Estimates, from a fitted model

Each compound, then its ML-estimated mean atomic volume [Å³]
Ca₂SO₄: 14.2
SC₅O₆H₃: 11.0
Ta₂H₆C₂Se₂Br₈O: 22
CaCeI4: 39
Ba2MoO3F4 [Cc]: 15.8
GdCoO₂.₄₆₈C₀.₅: 11.8
argyrodite Ag₈SiSe₆ [Pmn2₁]: 22
Ti₂FeCoO₆: 10.5
Li9DyGa4: 17.1
V₄B₂Si₃H₁₂Rh₁₀: 9.1
Cs₂AgGa₃F₁₂: 15.5
Nb2Zn2H8C2N2S7: 15.7
CoPb₂: 21
C5F12: 12.8
Sc₄TlTe₄Br₅: 31
Ba2Ca10GeS14: 24